(NH₄)₂Mg₃(SeO₄)₃(OH)₂·2H₂O [Cmc2₁, no. 36] was studied in ML-r²SCAN+rVV10, where its hole effective mass equals 15 m0. TlZr₃Ge₂Te₃ [Pmmn, no. 59] was studied in ML-r²SCAN+rVV10, where its bulk modulus equals 56 GPa. Within ML-HSE06 with spin–orbit coupling, In0.5Ga0.5P/In0.75Al0.25P on AlP(001) (remark: this method failed a lab check) is found to have a valence band offset ΔE_v (positive if lower in In₀.₇₅Al₀.₂₅P) of 0.0 eV. Within ML-r²SCAN+rVV10 with HSE06 band edges, a film of monoclinic Ga₂O₃(100) on AgCl(100) is found to have a valence band offset ΔE_v (positive if lower in AgCl) of -1.9 eV. Hf₇Zn₆Ni₂₁Rh₁₄W₇ [P3̄m1, no. 164] was studied in ML-DFT (r2SCAN), where its unscreened plasma frequency equals 2.1 eV. Within ML-DFT (r2SCAN), WZrB glass (atomic ratio W:Zr:B = 39:18:43) (remark: a learned potential made the glass) is found to have a formation energy E_f of -0.2 eV/atom. Ga₂Fe₃Co₃Ge₆ [P3̄m1, no. 164] was studied in ML-DFT (PBEsol), where its ΔE_f equals -0.2 eV/atom. GaAs/GaAs₀.₈₇₅P₀.₁₂₅ on Si₀.₅Ge₀.₅(001) was studied in ML-HSE06 with spin–orbit coupling (remark: this method failed a lab check), where its conduction band offset ΔE_c (positive if lower in GaAs) equals 0.1 eV. Migration of the O vacancy in Dy₂LuO₂ [I4/mmm, no. 139] (path: the easiest) was studied in ML-r²SCAN on a learned potential's paths, where its migration energy equals 2.1 eV. Ca₅Zn₂Bi₅ [C2/m, no. 12] was studied in ML-PBEsol with spin–orbit coupling, where its room-temperature resistivity equals 87 μΩ-cm. Within ML-DFT (r2SCAN), ErZnAsO [P4/nmm, no. 129] is found to have an optical permittivity ε_opt of 9. Within ML-DFT (r2SCAN), CsTl₂VS₄ [I4̄2m, no. 121] is found to have a G of 7 GPa. Within an ML model of a learned potential, GeAsTeSe glass (atomic ratio Ge:As:Te:Se = 17:19:42:22) is found to have a density ρ of 4.9 g/cc. Within ML-r²SCAN+rVV10 with HSE06 band edges, β-gallia-type Ga₂O₃(010) with a Tl(0001) overlayer is found to have an n-SBH of 1.2 eV. InP/Al0.5625Ga0.4375As on AlAs(001) was studied in ML-HSE06 with spin–orbit coupling (remark: this method failed a lab check), where its valence band offset ΔE_v (positive if lower in Al₀.₅₆₂₅Ga₀.₄₃₇₅As) equals 0.0 eV. Within ML-hybrid DFT (HSE06), KSrRuIrO₆ [P2₁/c, no. 14] is found to have an estimated band gap E_g of 1.2 eV.